Machine-learning estimates, not calculations

## wurtzite GaN [P63mc], Y substituting for Ga next to a vacancy on the Ga site
estimated HSE06 results
remark: shallow levels aren't counted
E(+1/0) − E_VBM: 0.62 eV